Learned estimates of DFT results for known or invented materials (not calculations).

With an ML model of a dielectric-dependent hybrid with spin–orbit coupling, we obtain for AgNbO3/Sr0.5Pb0.5SnO3 on NaSbO3(001) (remark: this method failed a lab check) an electron barrier from AgNbO₃ into Sr₀.₅Pb₀.₅SnO₃ of 1.1 eV. Calculations on BaSn0.75Ge0.25O3/AgTaO3 on K0.5Na0.5Ta0.75Nb0.25O3(001) with an ML model of a dielectric-dependent hybrid with spin–orbit coupling (remark: this method failed a lab check) yield an electron barrier from BaSn₀.₇₅Ge₀.₂₅O₃ into AgTaO₃ of 1.3 eV. With an ML model of a dielectric-dependent hybrid with spin–orbit coupling, we obtain for the β-(AlₓGa₁₋ₓ)₂O₃ (x = 0.25)/β-Al₀.₅In₀.₂₅Ga₁.₂₅O₃ interface (substrate: β-Al₁.₂₅In₀.₅Ga₀.₂₅O₃(−201)) (remark: this method failed a lab check) an electron barrier from β-Al₀.₅Ga₁.₅O₃ into β-Al₀.₅In₀.₂₅Ga₁.₂₅O₃ of 0.0 eV. Calculations on LaAl0.5Y0.5O3/Sr0.5Pb0.5Sn0.25Ti0.75O3 on CaHfO3(001) with an ML model of a dielectric-dependent hybrid with spin–orbit coupling (remark: this method failed a lab check) yield an electron barrier from LaAl₀.₅Y₀.₅O₃ into Sr₀.₅Pb₀.₅Sn₀.₂₅Ti₀.₇₅O₃ of -3.2 eV. Calculations on the β-(AlₓIn₁₋ₓ)₂O₃ (x = 0.75)/β-Al₀.₂₅In₀.₂₅Ga₁.₅O₃ interface (substrate: β-Al₀.₂₅In₀.₂₅Ga₁.₅O₃(−201)) with an ML model of a dielectric-dependent hybrid with spin–orbit coupling (remark: this method failed a lab check) yield an electron barrier from β-Al₁.₅In₀.₅O₃ into β-Al₀.₂₅In₀.₂₅Ga₁.₅O₃ of -0.9 eV. With an ML model of a dielectric-dependent hybrid with spin–orbit coupling, we obtain for the β-Al₁.₂₅In₀.₂₅Ga₀.₅O₃/β-(InₓGa₁₋ₓ)₂O₃ (x = 0.25) interface (substrate: β-Al₁.₂₅In₀.₂₅Ga₀.₅O₃(010)) (remark: this method failed a lab check) an electron barrier from β-Al₁.₂₅In₀.₂₅Ga₀.₅O₃ into β-In₀.₅Ga₁.₅O₃ of -1.3 eV. With an ML model of a dielectric-dependent hybrid with spin–orbit coupling, we obtain for the BiGaO₃/LaGaO₃ interface (substrate: Ca₀.₅Pb₀.₅Sn₀.₅Ti₀.₅O₃(001)) (remark: this method failed a lab check) an electron barrier from BiGaO₃ into LaGaO₃ of 1.4 eV. Calculations on the β-AlₓIn₁₋ₓGaO₃ (x = 0.5)/β-(AlₓGa₁₋ₓ)₂O₃ (x = 0.75) interface (substrate: β-Ga₂O₃(010)) with an ML model of a dielectric-dependent hybrid with spin–orbit coupling (remark: this method failed a lab check) yield an electron barrier from β-Al₀.₅In₀.₅GaO₃ into β-Al₁.₅Ga₀.₅O₃ of 1.6 eV. With an ML model of a dielectric-dependent hybrid with spin–orbit coupling, we obtain for β-Al0.75Sc1.25O3/β-Al0.5Ga1.5O3 on β-AlIn0.25Ga0.75O3(−201) (remark: this method failed a lab check) an electron barrier from β-Al₀.₇₅Sc₁.₂₅O₃ into β-Al₀.₅Ga₁.₅O₃ of -1.1 eV. Calculations on the BaₓPb₁₋ₓZrO₃ (x = 0.5)/YₓBi₁₋ₓScO₃ (x = 0.5) interface (substrate: PbHfO₃(001)) with an ML model of a dielectric-dependent hybrid with spin–orbit coupling (remark: this method failed a lab check) yield an electron barrier from Ba₀.₅Pb₀.₅ZrO₃ into Y₀.₅Bi₀.₅ScO₃ of 0.0 eV. Calculations on the KNbO₃/SrₓPb₁₋ₓTiO₃ (x = 0.5) interface (substrate: Sr₀.₅Pb₀.₅TiO₃(001)) with an ML model of a dielectric-dependent hybrid with spin–orbit coupling (remark: this method failed a lab check) yield an electron barrier from KNbO₃ into Sr₀.₅Pb₀.₅TiO₃ of 0.7 eV. With an ML model of a dielectric-dependent hybrid with spin–orbit coupling, we obtain for AgNbO3/SrZrO3 on LaAl0.75Ga0.25O3(001) (remark: this method failed a lab check) an electron barrier from AgNbO₃ into SrZrO₃ of 2.5 eV. Calculations on the β-AlGaO₃/β-(InₓGa₁₋ₓ)₂O₃ (x = 0.125) interface (substrate: β-Al₀.₇₅Ga₁.₂₅O₃(010)) with an ML model of a dielectric-dependent hybrid with spin–orbit coupling (remark: this method failed a lab check) yield an electron barrier from β-AlGaO₃ into β-In₀.₂₅Ga₁.₇₅O₃ of -1.4 eV. Calculations on the PbHfₓTi₁₋ₓO₃ (x = 0.5)/BaZrₓSn₁₋ₓO₃ (x = 0.25) interface (substrate: LaInO₃(001)) with an ML model of a dielectric-dependent hybrid with spin–orbit coupling (remark: this method failed a lab check) yield an electron barrier from PbHf₀.₅Ti₀.₅O₃ into BaZr₀.₂₅Sn₀.₇₅O₃ of 0.2 eV. With an ML model of a dielectric-dependent hybrid with spin–orbit coupling, we obtain for the LaInO₃/KTaO₃ interface (substrate: BaZrO₃(001)) (remark: this method failed a lab check) an electron barrier from LaInO₃ into KTaO₃ of -1.2 eV. With an ML model of a dielectric-dependent hybrid with spin–orbit coupling, we obtain for the Ca₀.₅Pb₀.₅Sn₀.₇₅Ti₀.₂₅O₃/KTaₓNb₁₋ₓO₃ (x = 0.75) interface (substrate: K₀.₅Ag₀.₅Nb₀.₇₅Sb₀.₂₅O₃(001)) (remark: this method failed a lab check) an electron barrier from Ca₀.₅Pb₀.₅Sn₀.₇₅Ti₀.₂₅O₃ into KTa₀.₇₅Nb₀.₂₅O₃ of -1.2 eV.